compound & space group & method & result \\
\hline
Mn3Ru4Ga & Pmmm & ML-r2SCAN & elastic stiffness C11 321 GPa \\
ScMnCr4 & I-4m2 & ML-r2SCAN & average interband contribution to Im(ε) in the 800–2500 nm range 30.1 \\
IrAg4Sc5 & P4/mmm & ML-r2SCAN & interband imaginary permittivity ε″ at 1.25 eV 8.7 \\
dirubidium selenate & Ama2 & ML-r2SCAN & predicted SOC-corrected minimum direct gap 4.62 eV \\